According to ML-r2SCAN+rVV10 with HSE06 band edges, I41/a SrWO4(001) on P21/c ZrO2(11-1) has an Ev(film) - Ev(substrate) of -1.0 eV.

At the ML-r2SCAN+rVV10 with HSE06 band edges level, Fm-3m BaF2(111) on Fd-3m Ge(111) shows an Ev(film) - Ev(substrate) of -5.5 eV.

According to ML-r2SCAN+rVV10 with HSE06 band edges, Fm-3m SrO(100) on P3221 SiO2(01-11) has an Ev(film) - Ev(substrate) of 2.0 eV.

According to ML-r2SCAN+rVV10 with HSE06 band edges, rhombohedral AlF₃(101̄4) on tetragonal Ag₂BaGeS₄(100) has an Ev(film) - Ev(substrate) of -6.6 eV.

At the ML-r2SCAN+rVV10 with HSE06 band edges level, F-43m ErAuSn(110) on Fd-3m C(111) (remark: 4f levels left out) shows an Ev(film) - Ev(substrate) of 1.3 eV.

According to ML-r2SCAN+rVV10 with HSE06 band edges, P-3m1 BaMg2Bi2(10-11) on I-42d CuGaS2(101) has an Ev(film) - Ev(substrate) of 1.5 eV.

At the ML-r2SCAN+rVV10 with HSE06 band edges level, rhombohedral MnTiO₃(011̄2) on B3 AlSb(110) shows an Ev(film) - Ev(substrate) of -2.1 eV.

At the ML-r2SCAN+rVV10 with HSE06 band edges level, cubic SrO(100) on orthorhombic ScAlN₂(010) [wurtzite (10-10)], lattice match 3 shows an Ev(film) - Ev(substrate) of -1.7 eV.

At the ML-r2SCAN+rVV10 with HSE06 band edges level, tetragonal Cu₂ZnGeS₄(001) on cubic SrTiO₃(100) shows an Ev(film) - Ev(substrate) of 1.4 eV.

According to ML-r2SCAN+rVV10 with HSE06 band edges, Fm-3m BaF2(110) on Fm-3m Tl2PtCl6(100) has an Ev(film) - Ev(substrate) of -2.0 eV.

At the ML-r2SCAN+rVV10 with HSE06 band edges level, orthorhombic Sr₂Si(100) on monoclinic ScAl₃N₄(010) [wurtzite (11-20)] shows an Ev(film) - Ev(substrate) of 2.7 eV.

At the ML-r2SCAN+rVV10 with HSE06 band edges level, Pca21 HfO2(100) on R-3m CuGaO2(01-12) shows an Ev(film) - Ev(substrate) of -2.5 eV.

At the ML-r2SCAN+rVV10 with HSE06 band edges level, orthorhombic Na₂PtO₂(011) on tetragonal PtS(110) shows an Ev(film) - Ev(substrate) of -0.2 eV.

According to ML-r2SCAN+rVV10 with HSE06 band edges, hexagonal NaO(101̄0) on cubic CdSe(110) has an Ev(film) - Ev(substrate) of -0.3 eV.

At the ML-r2SCAN+rVV10 with HSE06 band edges level, I-42d CuAlS2(110) on Fm-3m SnTe(100), fit 2 shows an Ev(film) - Ev(substrate) of -1.3 eV.

According to ML-r2SCAN+rVV10 with HSE06 band edges, R-3m RbLuSe2(10-14) on Fm-3m BaSe(100) has an Ev(film) - Ev(substrate) of 0.4 eV.